Surrogate-model predictions

Re on Ga's site next to Te on As's site in zinc-blende GaAs in F-43m was studied in ML-estimated HSE06 hybrid DFT (remark: shallow levels aren't counted), where its donor level (+1/0) above E_v equals 0.92 eV.

Within ML-HSE06 hybrid DFT, Ti on Si's site next to interstitial Li in 4H-SiC in P63mc is found to have an association energy (Ti_Si′ + Li_i^{•} ⇌ (Ti_Si-Li_i)^{×}, positive means attraction) of 1.14 eV.